ML estimates (not calculations)

ML-HSE06 run on Pr3RhTe4 (I-42d) (remark: 4f levels left out) finished: predicted band gap = 0.95 eV
ML-HSE06+D3 run on rhombohedral Ga2SnBr6 (R3, No. 146) finished: predicted band gap = 3.35 eV
ML-HSE06 run on monoclinic Ge15Pt5C8F8 (C2/m, No. 12) finished: predicted band gap = 0.29 eV
ML-HSE06 run on rhombohedral CsInAl2Cl8 (R-3, No. 148) finished: predicted band gap = 5.25 eV
ML-HSE06 run on hexagonal MgAgBi (P6_3mc, No. 186) finished: predicted band gap = 0.00 eV
ML-HSE06 run on Mg24Ni7FeO32 (Pm-3m) finished: predicted band gap = 3.30 eV
ML-HSE06 run on cubic LiGdS2 (I-43m, No. 217) finished: predicted band gap = 2.93 eV
ML-GW (G0W0@r²SCAN) run on tetragonal ZnCdSi2P4 (I-4, No. 82) finished: predicted band gap = 2.23 eV
ML-HSE06 run on triclinic Zr3SbO8 (P1, No. 1) finished: predicted band gap = 3.46 eV
ML-DD-RSH-CAM with spin-orbit coupling run on Cd3MgTe4 (P-43m) finished: predicted band gap = 2.14 eV
ML-HSE06 run on orthorhombic Sc4PtGe3 (Pmm2, No. 25) finished: predicted band gap = 0.00 eV
ML-evGW0 run on CsAg2As (Pmmn) finished: predicted band gap = 1.34 eV
ML-HSE06 run on Ba24CuHf5O36 (P-1) finished: predicted band gap = 1.65 eV
ML-GW (G0W0@r²SCAN) run on Mg3TeS2 (Cc) finished: predicted band gap = 4.39 eV
ML-HSE06 run on orthorhombic Mo3N2 (Fddd, No. 70) finished: predicted band gap = 0.00 eV
ML-HSE06 run on monoclinic RbCoInF6 (C2/c, No. 15) finished: predicted band gap = 4.15 eV
ML-HSE06 run on Ca3Al3N5 (P21/c) finished: predicted band gap = 3.88 eV
ML-HSE06 run on trigonal Ti16V5Ge3N19 (P-3, No. 147) finished: predicted band gap = 0.00 eV
ML-HSE06 run on CuSb7Ge8Te20 (P1) finished: predicted band gap = 0.42 eV
ML-HSE06 run on orthorhombic Ba3Sc2P4 (Pnnm, No. 58) finished: predicted band gap = 1.58 eV
ML-evGW0 run on cubic Mg7Sn2Sb2 (Fd-3m, No. 227) finished: predicted band gap = 0.74 eV
ML-HSE06 run on orthorhombic Ba4Pa6Bi2Pd3Pt8 (Pmma, No. 51) finished: predicted band gap = 0.00 eV
ML-HSE06 run on rhombohedral barium fluorotitanate (BaTiF6) (R-3, No. 148) finished: predicted band gap = 6.95 eV
ML-HSE06 run on cubic (PF4)(BF4) (P-43m, No. 215) finished: predicted band gap = 9.74 eV